CuCoV4S8 in F-43m; ML-r²SCAN; unscreened plasma energy of free electrons: 1.37 eV